Estimated by a model fitted to DFT

| compound | method | remark | result |
|---|---|---|---|
| film of AlP(110) on GdGaO₃(100) | ML-estimated r²SCAN+rVV10 | - | ideal work of separation (W_sep) 2.1 J m-2 |
| Ga(010) on top of Ta-terminated tungsten carbide-structured TaN(101̄2) | ML-estimated r²SCAN+rVV10 | this method has passed no lab check, and failed one on pairs that react | separation work 3.39 J m-2 |
| film of Ag(100) on BaMg₂Bi₂(0001) | ML-estimated r²SCAN+rVV10 | this method failed a lab check: work of separation | ideal work of separation (W_sep) 1.22 J m-2 |
| film of Ni(111) on Bi₂O₃(010) | ML-estimated r²SCAN+rVV10 | this method failed a lab check: work of separation | ideal work of separation (W_sep) 1.03 J m-2 |
| film of ZrGe₂(010) on hexagonal MoS₂(0001) | ML-estimated r²SCAN+rVV10 | this method failed a lab check: work of separation | ideal work of separation (W_sep) 1.02 J m-2 |
| film of MgGeN₂(120) on CaWO₄(101) | ML-estimated r²SCAN+rVV10 | - | ideal work of separation (W_sep) 1.24 J m-2 |
| film of Pd(111) on RbYS₂(101̄4) | ML-estimated r²SCAN+rVV10 | this method failed a lab check: work of separation | ideal work of separation (W_sep) 1.32 J m-2 |
| film of Ra(110) on Ti₂AlN(0001) | ML-estimated r²SCAN+rVV10 | - | ideal work of separation (W_sep) 1.57 J m-2 |